Estimates from a network trained on simulations:

Crystal	Symmetry	System	Functional	ΔE<sub>f</sub> [eV]
Ag<sub>3</sub>BO<sub>3</sub> (silver(I) orthoborate)	P6<sub>3</sub>/mmc, No. 194	neutral vacant oxygen site, O-rich	ML-r2SCAN meta-GGA	2.90
Mg<sub>8</sub>Na<sub>12</sub>GeTe<sub>12</sub>	Im-3, No. 204	neutral vacant sodium site, Na-rich	ML-r²SCAN+rVV10	1.78
Sn<sub>8</sub>ZnBe<sub>7</sub>Sb<sub>16</sub>	I-4, No. 82	neutral vacant antimony site, Sb-rich	ML-r2SCAN meta-GGA	1.87
BiAuLa	P6<sub>3</sub>/mmc, No. 194	neutral vacant bismuth site, Bi-rich	ML-r²SCAN+rVV10	2.60
LaYO<sub>3</sub> (lanthanum yttriate)	Ibca, No. 73	neutral vacant oxygen site, O-rich	ML-HSE06 hybrid DFT	6.59
ordered PdHg<sub>0.75</sub>Cd<sub>0.25</sub>	I4/mmm, No. 139	neutral vacant mercury site, Hg-rich	ML-r2SCAN meta-GGA	1.09
Ti<sub>8</sub>AlNi<sub>4</sub>Mg<sub>3</sub>O<sub>24</sub>	R3, No. 146	neutral vacant oxygen site, O-rich	ML-r2SCAN meta-GGA	5.54
FeCo<sub>2</sub>P	Fm-3m, No. 225	neutral vacant iron site, Fe-rich	ML-r2SCAN meta-GGA	0.38
Co<sub>6</sub>Ti<sub>2</sub>Pr	Immm, No. 71	neutral vacant cobalt site, Co-rich	ML-r2SCAN meta-GGA	1.14
Au<sub>2</sub>TbLa<sub>2</sub>Sb<sub>4</sub>	C2/m, No. 12	neutral vacant terbium site, Tb-rich	ML-DFT-LDA	4.65
PdW<sub>5</sub>C<sub>6</sub>	P-62m, No. 189	neutral vacant carbon site, C-rich	ML-r2SCAN meta-GGA	1.73
MoSc<sub>4</sub>N<sub>5</sub>	Immm, No. 71	neutral vacant scandium site, Sc-rich	ML-r2SCAN meta-GGA	5.40
CoZn12	I4/mmm	neutral Zn vacancy, Zn-rich	ML-r2SCAN meta-GGA	0.33
Ni<sub>3</sub>O<sub>5</sub>H<sub>4</sub>	P-3m1, No. 164	neutral vacant oxygen site, O-rich	ML-r²SCAN+U	3.59
CdSb<sub>2</sub>	Pna2<sub>1</sub>, No. 33	neutral vacant antimony site, Sb-rich	ML-r2SCAN meta-GGA	1.82
VMgBaF	P4/nmm, No. 129	neutral vacant fluorine site, F-rich	ML-r2SCAN meta-GGA	6.07
Fe<sub>4</sub>B<sub>6</sub>O<sub>13</sub>	Cc, No. 9	neutral vacant oxygen site, O-rich	ML-r²SCAN+U	5.70
Pd<sub>8</sub>Al<sub>4</sub>TiZrBa<sub>2</sub>	P-6m2, No. 187	neutral vacant zirconium site, Zr-rich	ML-r2SCAN meta-GGA	2.88
ThAl<sub>8</sub>Gd<sub>7</sub>O<sub>24</sub>	R32, No. 155	neutral vacant oxygen site, O-rich	ML-r2SCAN meta-GGA	6.71
Zn<sub>11</sub>Li<sub>13</sub>C<sub>12</sub>	P1, No. 1	neutral vacant carbon site, C-rich	ML-DFT (PBEsol)	1.52
In7Co7Ir7Ru5	P6/mmm	neutral In vacancy, In-rich	ML-r2SCAN meta-GGA	1.83
Ni<sub>14</sub>WGe	P4/mmm, No. 123	neutral vacant tungsten site, W-rich	ML-r2SCAN meta-GGA	1.45
BaSb<sub>3</sub>Ga<sub>2</sub>	Cmcm, No. 63	neutral vacant gallium site, Ga-rich	ML-r2SCAN meta-GGA	0.86
Sr3(BO3)As	P63/mmc	neutral Sr vacancy, Sr-rich	ML-r2SCAN meta-GGA	5.20